{"formula": "Ba2Ta2O7", "sg": "R-3m", "xc": "ML-r2SCAN, quasi-harmonic to first order", "mean linear thermal expansion at 300 K by r2SCAN [10⁻⁶/K]": 10}
{"formula": "LaNiMg2", "sg": "Cmcm", "xc": "ML-DFT (r2SCAN)", "mean linear thermal expansion at 300 K [ppm/K]": 15}
{"formula": "Ti4AlC3", "sg": "P63/mmc", "xc": "ML-r2SCAN, quasi-harmonic to first order", "mean linear thermal expansion at 300 K by r2SCAN [10⁻⁶/K]": 6}
{"formula": "Ca5 O15 Ta4", "sg": "P-3m1", "xc": "ML-DFT (r2SCAN)", "mean linear thermal expansion at 300 K [ppm/K]": 11}
{"formula": "Ca1 Ge2 La3", "sg": "Pmc21", "xc": "ML-r2SCAN, quasi-harmonic to first order", "mean linear thermal expansion at 300 K by r2SCAN [10⁻⁶/K]": 12}
{"formula": "C1 Nd2 O5", "sg": "Cmcm", "xc": "ML-r2SCAN, quasi-harmonic to first order", "mean linear thermal expansion at 300 K by r2SCAN [10⁻⁶/K]": 9}
{"formula": "As4 Lu1 Zr4", "sg": "I4/m", "xc": "ML-r2SCAN, quasi-harmonic to first order", "mean linear thermal expansion at 300 K by r2SCAN [10⁻⁶/K]": 9}
{"formula": "Ga1 Mg23 Ni6", "sg": "Fm-3m", "xc": "ML-r2SCAN, quasi-harmonic to first order", "mean linear thermal expansion at 300 K by r2SCAN [10⁻⁶/K]": 17}
{"formula": "LuRuO2", "sg": "R-3m", "xc": "ML-r2SCAN, quasi-harmonic to first order", "mean linear thermal expansion at 300 K by r2SCAN [10⁻⁶/K]": 4}
{"formula": "Na7La2GaGe7Pd15", "sg": "R3m", "xc": "ML-r2SCAN, quasi-harmonic to first order", "mean linear thermal expansion at 300 K by r2SCAN [10⁻⁶/K]": 19}
{"formula": "Ir1 Mg4 Ni1 Si2", "sg": "P-6m2", "xc": "ML-DFT (r2SCAN)", "mean linear thermal expansion at 300 K [ppm/K]": 12}
{"formula": "Sc2MnSiAu2", "sg": "P21", "xc": "ML-r2SCAN, quasi-harmonic to first order", "mean linear thermal expansion at 300 K by r2SCAN [10⁻⁶/K]": 12}
{"formula": "In1 N4 Y3", "sg": "P63/mmc", "xc": "ML-DFT (r2SCAN)", "mean linear thermal expansion at 300 K [ppm/K]": 7}
{"formula": "In7 Rh16 Sb16 Zn1", "sg": "P-4m2", "xc": "ML-r2SCAN+rVV10, quasi-harmonic to first order", "mean linear thermal expansion at 300 K by r2SCAN [10⁻⁶/K]": 9}
{"formula": "Ba2 H1 I1 O1", "sg": "Cmme", "xc": "ML-r2SCAN+rVV10, quasi-harmonic to first order", "mean linear thermal expansion at 300 K by r2SCAN [10⁻⁶/K]": 18}
{"formula": "HfTi7N8", "sg": "Fm-3m", "xc": "ML-DFT (r2SCAN)", "mean linear thermal expansion at 300 K [ppm/K]": 8}
{"formula": "Au1 Cu2 Ru9", "sg": "Cm", "xc": "ML-DFT (r2SCAN)", "mean linear thermal expansion at 300 K [ppm/K]": 9}
{"formula": "Zr6NiGa2", "sg": "P-62m", "xc": "ML-r2SCAN, quasi-harmonic to first order", "mean linear thermal expansion at 300 K by r2SCAN [10⁻⁶/K]": 9}
{"formula": "C3 Ga2 Hf5", "sg": "R-3m", "xc": "ML-r2SCAN, quasi-harmonic to first order", "mean linear thermal expansion at 300 K by r2SCAN [10⁻⁶/K]": 7}
{"formula": "Ca3Mo2O7", "sg": "Cmc21", "xc": "ML-DFT (r2SCAN)", "mean linear thermal expansion at 300 K [ppm/K]": 8}
{"formula": "Dy8 P6 Si1", "sg": "Fm-3m", "xc": "ML-r2SCAN, quasi-harmonic to first order", "mean linear thermal expansion at 300 K by r2SCAN [10⁻⁶/K]": 9}
{"formula": "B1 In2 Pt6", "sg": "Fm-3m", "xc": "ML-DFT (r2SCAN)", "mean linear thermal expansion at 300 K [ppm/K]": 12}
{"formula": "BaLaNi10", "sg": "Pmmm", "xc": "ML-r2SCAN, quasi-harmonic to first order", "mean linear thermal expansion at 300 K by r2SCAN [10⁻⁶/K]": 12}
{"formula": "Ti2Al2Sn14O35", "sg": "R-3c", "xc": "ML-DFT (r2SCAN)", "mean linear thermal expansion at 300 K [ppm/K]": 5}